Estimates, from a fitted model

compound | ML-estimated band gap [eV]
Zr0.3Ta1.7N3.03O0.12 1.63
Mo2Cs3ClO7 4.17
Nd5S7 2.63
V4KH11O16 2.98
SrBiO(AsO4) 3.49
Ba3K2I8 4.85
HgEuCsSe3 1.61
LaTeSeBiO [P4/nmm] 0.27
Bi6SnS10 0.87
Si0.9Ge0.1O2 7.74
Cs4HgSe3.84Si0.16HO0.5 1.93
GaAs0.8Sb0.2 0.96
Cu2SrSiO4 2.74
Dy0.7Gd0.3BrO 5.10
RbCd4In5Te12 1.37
Mg0.12Cd0.88Se 2.01
IHgCl 3.11
AlN0.92P0.08 5.07
Cd0.99Zn0.01Te 1.50
ordered LiSe0.5S1.5 2.21
GaMo3.6Nd0.4Se8 0.50
V10Li3SrKO28 2.33
BaCe2ZnS4.8Se0.2 2.43
Fe0.8Ni0.2Al2O4 3.11